compound & space group & method & mean electron effective mass [electron masses] \\
\hline
Be₂BiCl₁₁CsGd₂ & #148 & ML-r²SCAN+rVV10 & 9.8 \\
Bi₅Lu₃O₁₂ & #1 & ML-r2SCAN & 1.34 \\
polonium dioxide (PoO₂) & #5 & ML-r2SCAN & 0.63 \\
In₂NiPt₄S₉Tl₂ & #194 & ML-r2SCAN & 0.66 \\
ordered Ta₀.₅Nb₁.₅CO₇ & #1 & ML-r²SCAN+rVV10 & 1.36 \\
MnO₆Si₂Sr & #87 & ML-r²SCAN+U & 0.47 \\
F₇Li₃Mg₂ & #11 & ML-r²SCAN+U & 0.64 \\
ordered Li₃OI₀.₂₅Cl₀.₇₅ & #229 & ML-r2SCAN & 0.50 \\
Na2TlKF6 & R3 & ML-r2SCAN & 0.93 \\
PuMgScCuS5 & P-1 & ML-r2SCAN & 10.9 \\
In₂SbSe₃Tl & #156 & ML-r²SCAN+rVV10 & 0.184 \\
Br₄Se₄SrZn₅ & #16 & ML-r2SCAN & 0.255 \\
C₁₂H₁₂Ru₂O₇ & #18 & ML-r²SCAN+rVV10 & 9.5 \\
Sb₄Te₁₁V₆ & #167 & ML-r²SCAN+rVV10 & 1.46 \\
strontium tetrachloroaluminate (SrAl₂Cl₈) & #123 & ML-r²SCAN+rVV10 & 0.52 \\
Na₂S₂SeSn & #12 & ML-r2SCAN & 0.57 \\
K₁₀La₇NbSe₃₂Zn₁₄ & #18 & ML-r²SCAN+rVV10 & 1.84 \\
UCl4F & I4/m & ML-r²SCAN+rVV10 & 15.6 \\
Ag₂O₆SbTa & #225 & ML-r2SCAN & 0.33 \\
Rb2SrMn3CrCl10 & C2/m & ML-r²SCAN+U+rVV10 & 9.4 \\
ordered BeSe₀.₇₅S₀.₂₅ & #160 & ML-HSE06 with spin-orbit coupling where it matters, over all directions & 0.39 \\
CsMg6In3H24Rh4 & P1 & ML-r2SCAN & 0.89 \\
ordered Hg₀.₅Mg₀.₅I₂ & #115 & ML-r²SCAN+rVV10 & 0.35 \\
Fe5Po2O12 & C2 & ML-r²SCAN+U & 3.1 \\